Surrogate-model predictions

{"compound": "m-HfO2", "system": "arsenic-vacancy pair (As_O–v_O)", "method": "estimated HSE", "complex binding energy (neutral defects, positive if bound) [eV]": 2.88}
{"compound": "corundum (Al2O3)", "system": "chlorine-germanium pair (Cl_O–Ge_Al)", "method": "ML-estimated HSE", "complex binding energy (Cl_O⁺¹ + Ge_Al⁺¹ ⇌ (Cl_O-Ge_Al)⁺², positive if bound) [eV]": -0.36}
{"compound": "wurtzite GaN", "space_group": "P63mc", "system": "interstitial F next to interstitial vanadium (V, which isn't a vacancy)", "method": "ML-HSE", "complex binding energy (F_i⁻¹ + vanadium_i⁺³ ⇌ (F_i-vanadium_i)⁺², positive if bound) [eV]": 1.92}
{"compound": "monoclinic ZrO2", "space_group": "P21/c", "system": "vacancy of Zr next to a vacancy of Zr", "method": "surrogate HSE", "complex binding energy (v_Zr⁻⁴ + v_Zr⁻⁴ ⇌ (v_Zr-v_Zr)⁻⁸, positive if bound) [eV]": -1.56}